Rough figures, taken from calculations and perturbed at random

| Compound | Space group | System | Method | Result |
|---|---|---|---|---|
| C | Fd-3m | Ge on C's site next to N on C's site | approximate DFT-HSE06 | binding energy of the complex for (Ge_C-N_C)′ from Ge_C^× + N_C′ (positive means attraction) 1.35 eV |
| wurtzite ZnO | P63mc | Si on Zn's site next to interstitial H | approximate DFT-HSE06 | binding energy of the complex for Fermi level at the valence band maximum (positive means attraction) -1.01 eV |